ML-r²SCAN+rVV10 predicts that SrH2Cl4 (space group Fddd, orthorhombic) has a hole effective mass mp* of 2.62 m_e.